{"compound": "Sc10Zn3B2Rh6", "space_group": "#141", "method": "ML-r²SCAN", "elastic constant (C44) [GPa]": 51.8}